{"formula": "Sr7Sn(BO3)6", "sg": "R-3", "case": "at 300 K", "xc": "ML-r2SCAN meta-GGA", "phonon frequency below which 50% of the heat is carried [cm^-1]": 44.6}
{"formula": "MgNiZn", "sg": "Cmcm", "xc": "ML-r2SCAN meta-GGA", "solar absorptance α_s (opaque) [%]": 34.4}